ML estimates (not simulated directly)

We ran ML-DFT (PBEsol) on the (100) face of orthorhombic CaSrSn (space group Pnma) and found that its surface energy σ is 0.64 J m⁻².
When the (110) surface of Ca2O(O3) (space group Cmcm) is calculated with ML-r2SCAN meta-GGA, the surface energy σ is 0.71 J m⁻².
We ran ML-r2SCAN meta-GGA on the (311) face of orthorhombic Ti6Al2B (space group Cmmm) and found that its surface energy σ is 2.14 J m⁻².
When the (110) face of α-PbO2-type ZnF2 is calculated with ML-r2SCAN meta-GGA, the surface energy σ is 0.66 J m⁻².
We ran ML-r2SCAN+rVV10 on the (103) face of kesterite Ag2ZnSnS4 and found that its surface energy σ is 0.68 J m⁻².
We ran ML-r2SCAN meta-GGA on the (331) face of cubic CuIn2Te4 (space group Fd-3m) and found that its surface energy σ is 0.28 J m⁻².
When the (001) face of orthorhombic WP2 (space group Cmce) is calculated with ML-r2SCAN meta-GGA, the surface energy σ is 1.56 J m⁻².
We ran ML-r2SCAN meta-GGA on the (10-11) face of hexagonal TbCu2Zn3 (space group P6/mmm) and found that its surface energy σ is 1.52 J m⁻².
When the (01-15) face of rhombohedral SbAsTe3 (space group R3m) is calculated with ML-r2SCAN meta-GGA, the surface energy σ is 0.21 J m⁻².
We ran ML-r2SCAN+rVV10 on the (101) face of monoclinic Li2In4AlAs3Se4 (space group C2) and found that its surface energy σ is 0.62 J m⁻².
We ran ML-r2SCAN meta-GGA on the (100) surface of SmCo14Si7B3N14O20 (space group P4122) and found that its surface energy σ is 1.62 J m⁻².
We ran ML-r2SCAN meta-GGA on the (101) face of tetragonal HfSc3 (space group I4/mmm) and found that its surface energy σ is 1.47 J m⁻².
When the (31-2) face of monoclinic GeIr7Pd4W (space group C2/m) is calculated with ML-r2SCAN meta-GGA, the surface energy σ is 1.98 J m⁻².
We ran ML-r2SCAN meta-GGA on the (0001) face of rhombohedral KYTi2N4 (space group R-3m) and found that its surface energy σ is 0.81 J m⁻².
We ran ML-r2SCAN meta-GGA on the (0001) face of hexagonal PaGa3 (space group P6_3/mmc) and found that its surface energy σ is 1.30 J m⁻².
We ran ML-r2SCAN+rVV10 on the (010) face of orthorhombic LiCd2InS4 (space group Fmm2) and found that its surface energy σ is 0.59 J m⁻².